Task: estimate the ML-r2SCAN+rVV10 result for a (210) slab of Bi2Sr7Te4 (P1).
Answer: surface energy 0.58 J/m²

Q: What does ML-r2SCAN+rVV10 give for a (110) slab of AlGa2Fe (P42/mnm)?
A: The surface energy is 1.80 J/m².

Q: What does ML-r2SCAN+rVV10 give for a (001) slab of BSbS3 (P2/m)?
A: The surface energy is 0.15 J/m².

Task: estimate the ML-r2SCAN result for a (001) slab of CuN5Sb2 (I4/mmm).
Answer: surface energy 0.11 J/m²